Machine-learning estimates for real and hypothetical materials:

With ML-r2SCAN, we obtain for Si(111) contacted by Ti3Ga, with segregated Pt an interface energy of -0.50 J/m².

Calculations on a TiC(100)/PdS(001) stack with ML-r2SCAN+rVV10 with HSE06 band edges (remark: this method failed a lab check) yield an electron barrier of -0.05 eV.

Calculations on CdSiAs2(101)/Ti5Se4(110) with ML-r2SCAN+rVV10 (remark: this method failed a lab check) yield a work of separation of 0.69 J/m².

Calculations on GeSbSe4 (No. 8) (300 K) with ML-r2SCAN+rVV10 yield an isotopically pure lattice thermal conductivity of 1.32 W/(m K).